Formula	Space group	Theory	Highest thickness coupling coefficient k_t² [%]
Li4FeIrO6	C2	ML-PBEsol+U	0.9